Surrogate-model predictions for materials that may not exist

With ML-r2SCAN, we obtain for cubic AlTi₂NaO₅ (#227) (T/K = 300) a lattice thermal conductivity without isotope scattering of 8.9 W m⁻¹ K⁻¹. Calculations on orthorhombic TiAg₂S₃ (#19) (T/K = 300) with ML-r2SCAN yield a lattice thermal conductivity without isotope scattering of 0.56 W m⁻¹ K⁻¹.